Estimates, from a fitted model

Thanks — so Mn3Bi2 has an ML-estimated longitudinal sound velocity of 2.73 km s⁻¹, right?